Rough figures, taken from calculations and perturbed at random

- ZnSe in F-43m, titanium migration by the interstitial mechanism, zinc-blende, charge +2, unpaired electrons: 2: approximate r2SCAN (remark: The search reached its limit of time before it had tried every likely hop, so a lower path is likelier than usual) migration enthalpy (in all three dimensions) 1.03 eV
- LaAlO3, Be_int^+2, rhombohedral: approximate r2SCAN rate-limiting migration barrier (in all three dimensions) 0.88 eV